At the ML-r2SCAN level, the Ag2 O4 P1 Tl1(130) surface (I222, No. 23) (from the bulk band edges) shows an ionization potential of 5.43 eV.